Surrogate-model predictions

Compound, Method, Remark, Result
Fm-3m LaMg3(111) on C2/m Nb2Se(100), ML-r2SCAN+rVV10, -, work of separation per unit area 1.7 J/m2
cubic V3Sb(110) grown on hexagonal NiSb(0001), ML-r2SCAN+rVV10, -, work of separation per unit area 4.7 J/m2
cubic InAs(100) grown on cubic GaP(100), ML-r2SCAN+rVV10, -, work of separation per unit area 2.1 J/m2
Pm-3m TmAu(111) on R-3m YOF(0001), ML-r2SCAN+rVV10, this method failed a lab check: work of separation, work of separation per unit area 0.9 J/m2
Ba(110)–TaN(11−20) (ε-TaN structure) interface, ML-r2SCAN+rVV10, "this method has passed no lab check, and failed one on pairs that react", interface separation energy 2 J/m2
MoSi2-type TaNi2(001) grown on monoclinic Co2Al9(101), ML-r2SCAN+rVV10, -, work of separation per unit area 4.2 J/m2
trigonal Ge2Sb2Te5(0001) grown on cubic GaSb(111)A, ML-r2SCAN+rVV10, -, work of separation per unit area 0.4 J/m2
fcc Co(100) grown on tetragonal WSi2(001), ML-r2SCAN+rVV10, -, work of separation per unit area 4.1 J/m2
tetragonal WB(001) grown on orthorhombic BiTi8O7(010), ML-r2SCAN+rVV10, -, work of separation per unit area 2.7 J/m2
F-43m BP(110) on Fm-3m KCl(110), ML-r2SCAN+rVV10, -, work of separation per unit area 0.4 J/m2
tetragonal TiAl(110) grown on monoclinic Pb2O3(10-1), ML-r2SCAN+rVV10, this method failed a lab check: work of separation, work of separation per unit area 4.6 J/m2
orthorhombic YGe(111) grown on cubic ScAl3(110), ML-r2SCAN+rVV10, -, work of separation per unit area 1.8 J/m2
hexagonal TaB2(0001) grown on trigonal MgCl2(0001), ML-r2SCAN+rVV10, this method failed a lab check: work of separation, work of separation per unit area 0.3 J/m2
cubic MgAu(110) grown on cubic HoTl(111), ML-r2SCAN+rVV10, -, work of separation per unit area 1.7 J/m2
monoclinic MnPS3(001) grown on hexagonal perovskite Ba5Nb4O15(0001), ML-r2SCAN+rVV10, -, work of separation per unit area 0.4 J/m2
Be(0001)–BaO(110) (rock salt structure) interface, ML-r2SCAN+rVV10, this method failed a lab check: a work of adhesion's change between two substrates, interface separation energy 0.7 J/m2